According to an ML model of a dielectric-dependent hybrid + spin-orbit coupling, the calcium hafnate–BaTi0.25Ge0.75O3 heterointerface, pseudomorphic on BaHf0.25Sn0.75O3(001) (remark: this method failed a lab check) has a hole barrier from the first layer into the second of -0.62 eV.
According to an ML model of a dielectric-dependent hybrid + spin-orbit coupling, the potassium tantalate–lanthanum scandate heterointerface, pseudomorphic on SrTiO3(001) (remark: this method failed a lab check) has a hole barrier from the first layer into the second of -0.29 eV.
According to an ML model of a dielectric-dependent hybrid + spin-orbit coupling, the Sr0.5Ca0.5Hf0.75Sn0.25O3–Sr0.5Pb0.5TiO3 heterointerface, pseudomorphic on K0.5Ag0.5NbO3(001) (remark: this method failed a lab check) has a hole barrier from the first layer into the second of -1.60 eV.
At the ML model of a dielectric-dependent hybrid + spin-orbit coupling level, the Ba0.5Pb0.5Zr0.5Hf0.5O3–KTa0.75Nb0.25O3 heterointerface, pseudomorphic on KTaO3(001) (remark: this method failed a lab check) shows a hole barrier from the first layer into the second of 0.74 eV.
At the ML model of a dielectric-dependent hybrid + spin-orbit coupling level, the SrHf0.5Ti0.5O3–strontium stannate heterointerface, pseudomorphic on SrTiO3(001) (remark: this method failed a lab check) shows a hole barrier from the first layer into the second of 0.56 eV.
According to an ML model of a dielectric-dependent hybrid + spin-orbit coupling, BaSn0.5Ti0.5O3/K0.5Na0.5Nb0.5Sb0.5O3 on SrTiO3(001) (remark: this method failed a lab check) has a hole barrier from the first layer into the second of 0.26 eV.
According to an ML model of a dielectric-dependent hybrid + spin-orbit coupling, the β-Al0.25In0.5Ga1.25O3–β-AlIn0.25Ga0.75O3 heterointerface, pseudomorphic on β-AlGaO3(−201) (remark: this method failed a lab check) has a hole barrier from the first layer into the second of 0.46 eV.
According to an ML model of a dielectric-dependent hybrid + spin-orbit coupling, KTa0.5Nb0.5O3/LaGa0.5In0.5O3 on Sr0.5Pb0.5SnO3(001) (remark: this method failed a lab check) has a hole barrier from the first layer into the second of 0.17 eV.
According to an ML model of a dielectric-dependent hybrid + spin-orbit coupling, the lead titanate–LaGa0.75Sc0.25O3 heterointerface, pseudomorphic on KTaO3(001) (remark: this method failed a lab check) has a hole barrier from the first layer into the second of 1.13 eV.
According to an ML model of a dielectric-dependent hybrid + spin-orbit coupling, the Ca0.5Pb0.5SnO3–KTa0.5Sb0.5O3 heterointerface, pseudomorphic on SrTiO3(001) (remark: this method failed a lab check) has a hole barrier from the first layer into the second of 1.36 eV.
According to an ML model of a dielectric-dependent hybrid + spin-orbit coupling, the strontium titanate–silver niobate heterointerface, pseudomorphic on KSbO3(001) (remark: this method failed a lab check) has a hole barrier from the first layer into the second of -0.54 eV.
According to an ML model of a dielectric-dependent hybrid + spin-orbit coupling, the Y0.5Bi0.5GaO3–SrZr0.25Hf0.75O3 heterointerface, pseudomorphic on Ba0.5Sr0.5ZrO3(001) (remark: this method failed a lab check) has a hole barrier from the first layer into the second of 1.15 eV.
At the ML model of a dielectric-dependent hybrid + spin-orbit coupling level, the LaAl0.75Y0.25O3–LaAl0.75Lu0.25O3 heterointerface, pseudomorphic on SrTiO3(001) (remark: this method failed a lab check) shows a hole barrier from the first layer into the second of -0.14 eV.
According to an ML model of a dielectric-dependent hybrid + spin-orbit coupling, the silver niobate–KTa0.5Nb0.5O3 heterointerface, pseudomorphic on SrHf0.5Ge0.5O3(001) (remark: this method failed a lab check) has a hole barrier from the first layer into the second of 0.78 eV.
At the ML model of a dielectric-dependent hybrid + spin-orbit coupling level, the β-Al1.5In0.25Ga0.25O3–β-Al0.5In0.25Ga1.25O3 heterointerface, pseudomorphic on β-AlIn0.25Ga0.75O3(010) (remark: this method failed a lab check) shows a hole barrier from the first layer into the second of -0.31 eV.
At the ML model of a dielectric-dependent hybrid + spin-orbit coupling level, the β-Al1.25In0.5Ga0.25O3–β-Al0.5Ga1.5O3 heterointerface, pseudomorphic on β-Al0.75In0.25GaO3(001) (remark: this method failed a lab check) shows a hole barrier from the first layer into the second of -0.12 eV.